ML-r2SCAN shifted to the HSE06 gap predicts that TlY(AlO3)2 (No. 148) has a refractive index at 589 nm of 2.02.
ML-r2SCAN shifted to the HSE06 gap predicts that HfNpO4(OH)2 (No. 2) has a refractive index at 589 nm of 2.02.
ML-r2SCAN+rVV10 shifted to the HSE06 gap gives C9H9CuMgO2S (No. 2) a refractive index at 589 nm of 1.88.
ML-r2SCAN shifted to the HSE06 gap + spin-orbit coupling predicts that SrYb(CN2)Cl2 (No. 8) has a refractive index at 589 nm of 2.01.